Values estimated by a neural network for real and hypothetical materials (not calculations):

Calculations on Cr1 Rh1 Ti1 in Imma with ML-r2SCAN meta-GGA yield a universal anisotropic index of 0.38.

With ML-r²SCAN+rVV10, we obtain for Co1 Ge5 Ni1 Se9 Sn1 in R-3m a universal anisotropic index of 0.80.

With ML-r2SCAN meta-GGA, we obtain for Ge1 Na2 Ni4 P3 in P-4m2 a universal anisotropic index of 0.35.

With ML-r2SCAN meta-GGA, we obtain for Au2 Ti1 Zn1 in Fm-3m a universal anisotropic index of 9.0.

Calculations on Ag1 Ba2 Pd2 in Immm with ML-r2SCAN meta-GGA yield a universal anisotropic index of 0.73.

Calculations on Mo3 Pd6 Rh15 Te1 Y1 in Cmc21 with ML-r2SCAN meta-GGA yield a universal anisotropic index of 0.238.

With ML-r²SCAN+rVV10, we obtain for K2In4Au3F15 in P21/c a universal anisotropic index of 1.47.

With ML-r2SCAN meta-GGA, we obtain for Cu1 Ir1 Pd1 Sc1 in Pmmm a universal anisotropic index of 0.92.

Calculations on Ca3Y3ScPd5Pt12 in F-43m with ML-r2SCAN meta-GGA yield a universal anisotropic index of 0.196.

Calculations on N3 Y1 Zr2 in P-3m1 with ML-r2SCAN meta-GGA yield a universal anisotropic index of 0.117.

Calculations on Cr4 Ge3 Ti2 V3 in P42/mmc with ML-r2SCAN meta-GGA yield a universal anisotropic index of 0.107.

With ML-r2SCAN meta-GGA, we obtain for C2 Hf4 Ni1 Sn1 in P-6m2 a universal anisotropic index of 0.096.

Calculations on C13H11N in P21 with ML-r²SCAN+rVV10 yield a universal anisotropic index of 2.63.

With ML-r2SCAN meta-GGA, we obtain for Ni4 Sn4 Sr3 in I-43m a universal anisotropic index of 0.087.

With ML-r²SCAN+U, we obtain for BaCo(CO3)F2 in P63 a universal anisotropic index of 0.36.

Calculations on Cl1 La2 S2 in C2/c with ML-r2SCAN meta-GGA yield a universal anisotropic index of 0.88.